Task: estimate the ML-r2SCAN result for Zr14CrOs3Rh6 (No. 107).
Answer: ρ(300 K) 27.8 micro-ohm cm

Task: estimate the ML-r2SCAN result for BaSb2 (No. 11).
Answer: ρ(300 K) 130 micro-ohm cm